Within ML-r²SCAN, SrCaCu2B2Pd2 (space group P6_222) is found to have a unscreened plasma energy of free electrons of 3.4 eV.
La3Si2Sn3GeRh6 (space group I4mm) was studied in ML-r²SCAN, where its unscreened plasma energy of free electrons equals 3.4 eV.
CaNiCuGa (space group R3m) was studied in ML-r²SCAN, where its unscreened plasma energy of free electrons equals 6.1 eV.
Ce3Th2ZrN6 (space group C2/m) was studied in ML-r²SCAN, where its unscreened plasma energy of free electrons equals 3.9 eV.
Within ML-r²SCAN, NbNi4Ru (space group F-43m) is found to have a unscreened plasma energy of free electrons of 3.2 eV.
ScIr3Al2 (space group P-6m2) was studied in ML-r²SCAN, where its unscreened plasma energy of free electrons equals 4.8 eV.
Sc3RhMo2Ga3 (space group P-62m) was studied in ML-r²SCAN, where its unscreened plasma energy of free electrons equals 2.8 eV.
Within ML-r²SCAN, Sc3Ti12Sn3C7N3 (space group P-6m2) is found to have a unscreened plasma energy of free electrons of 3.0 eV.
Within ML-r2SCAN+rVV10, europium oxyiodide (space group P4/nmm) is found to have a unscreened plasma energy of free electrons of 1.1 eV.
Cu7ScP2Te2 (space group I4/mmm) was studied in ML-r²SCAN, where its unscreened plasma energy of free electrons equals 3.8 eV.
Sc3NiMg2Al3 (space group P-62m) was studied in ML-r²SCAN, where its unscreened plasma energy of free electrons equals 3.3 eV.
La10In2Ga3Bi15Pt20 (space group I4/mmm) was studied in ML-r²SCAN, where its unscreened plasma energy of free electrons equals 3.1 eV.
Within ML-r²SCAN, GeNb3Se6 (space group P6_3/mcm) is found to have a unscreened plasma energy of free electrons of 2.0 eV.
Within ML-r²SCAN, ScLa2YRu (space group P4/mmm) is found to have a unscreened plasma energy of free electrons of 3.4 eV.
Within ML-r²SCAN, NbW2Al (space group P4_2/mmc) is found to have a unscreened plasma energy of free electrons of 2.8 eV.
Within ML-r²SCAN, InMgSiF (space group Cmc21) is found to have a unscreened plasma energy of free electrons of 2.8 eV.
Hf2RhZn (space group Fm-3m) was studied in ML-r²SCAN, where its unscreened plasma energy of free electrons equals 4.7 eV.
Ta3Sc2Mo (space group Cmmm) was studied in ML-r²SCAN, where its unscreened plasma energy of free electrons equals 3.6 eV.
CaTi2CSb (space group P4/mmm) was studied in ML-r²SCAN, where its unscreened plasma energy of free electrons equals 2.5 eV.
Within ML-r²SCAN, Tm7Pd3S11 (space group C2/c) is found to have a unscreened plasma energy of free electrons of 1.6 eV.
ScMn2B4 (space group P2_1/m) was studied in ML-r²SCAN, where its unscreened plasma energy of free electrons equals 2.3 eV.
Y5NiAu4 (space group P4/mmm) was studied in ML-r²SCAN, where its unscreened plasma energy of free electrons equals 5.1 eV.
PrZn3Tc3Te (space group Pnnm) was studied in ML-r2SCAN+rVV10, where its unscreened plasma energy of free electrons equals 2.5 eV.
Sr2Y4Cu6Os (space group R-3m) was studied in ML-r²SCAN, where its unscreened plasma energy of free electrons equals 3.2 eV.
Within ML-r²SCAN, Sr5Ca9Ag7Pt14 (space group Pmmn) is found to have a unscreened plasma energy of free electrons of 2.9 eV.
Sr2PtTaN (space group P4/mmm) was studied in ML-r²SCAN, where its unscreened plasma energy of free electrons equals 3.4 eV.
La2Pd3AuP4 (space group P-4m2) was studied in ML-r²SCAN, where its unscreened plasma energy of free electrons equals 3.5 eV.
La8Sn3PSe4 (space group R-3m) was studied in ML-r²SCAN, where its unscreened plasma energy of free electrons equals 2.3 eV.
La2Cu2Se3 (space group Cmmm) was studied in ML-r²SCAN, where its unscreened plasma energy of free electrons equals 2.4 eV.
Within ML-r²SCAN, CaMgIn2 (space group Fm-3m) is found to have a unscreened plasma energy of free electrons of 6.1 eV.
Fe2Pd8Pt (space group C2/m) was studied in ML-r²SCAN, where its unscreened plasma energy of free electrons equals 4.3 eV.
Y4Al6CuNi8Rh (space group P312) was studied in ML-r²SCAN, where its unscreened plasma energy of free electrons equals 3.7 eV.